This document contains no calculations or measurements, only machine-learned estimates of what each named method would give. Some random noise has been added.

The entry for C on the Si sublattice where V3Si meets SiGe(001) (remark: an idealized interface) records the ML-estimated r2SCAN segregation energy (dopant energy at the best interface site minus that inside the semiconductor) as -2.2 eV.
As for a substitutional Be atom at the SiGe(110) face beneath a layer of V3Ge (remark: an idealized interface), the segregation energy per atom (most stable interface position minus a position inside the semiconductor) with ML-estimated r2SCAN comes out at -0.7 eV.
Estimated segregation energy (minimum dopant energy over interface sites minus its energy within the semiconductor) for one Hf atom in an interstitial position at the interface of Si(001) with an overlayer of Ta2Co (relaxed from COD 1524529) (remark: an idealized interface) (ML-estimated r2SCAN): -2.6 eV.
Turning to Zn on the Si sublattice at the interface of Pb on Si(001) (remark: an idealized interface), the ML-estimated r2SCAN dopant segregation energy (positive if the dopant prefers the semiconductor interior to every interface site) amounts to -1.5 eV.
For Al at a site normally held by Ge at the interface of Ge(001) with an overlayer of Gd3Si5 (remark: an idealized interface), ML-estimated r2SCAN gives the segregation energy per dopant atom as about -0.51 eV.
For B at a site normally held by Si at the Si(111) face beneath a layer of Ca (remark: an idealized interface), the interface segregation energy (referenced to the dopant inside the semiconductor, negative if the best interface site attracts it) expected from ML-estimated r2SCAN is -0.6 eV.
In the ML-estimated r2SCAN description of the Ti interstitial at the interface of amorphous Hf2La2O7 on Si(001) (remark: an idealized interface; a learned potential made the glass), the interfacial segregation energy is -1.7 eV.
For the solute segregation energy (energy with the dopant at its preferred interface site less that with it in the semiconductor) of an extra H atom between lattice sites in the interfacial region of Nb3Au2/SiGe(110) (remark: an idealized interface), ML-estimated r2SCAN yields -1.6 eV.
For a system consisting of the Hf interstitial placed at the Nb-on-SiGe(001) interface (remark: an idealized interface), the ML-estimated r2SCAN interface segregation energy (referenced to the dopant inside the semiconductor, negative if the best interface site attracts it) is -3.9 eV.
As for a single S atom replacing Si at the Fe3Si/Si(111) interface (remark: an idealized interface), the dopant segregation energy (positive if the dopant prefers the semiconductor interior to every interface site) with ML-estimated r2SCAN comes out at -2.3 eV.
What does ML-estimated r2SCAN give for the best-site segregation energy (interface minus semiconductor interior) of an interface between TiRu (relaxed from COD 1537946) and Si(001) containing substitutional As on the Si site (remark: an idealized interface)? -0.6 eV.
For a system consisting of the Ga (α-gallium)/Si(110) interface with the In_Si substitutional defect (remark: an idealized interface), the ML-estimated r2SCAN segregation energy is -1.2 eV.
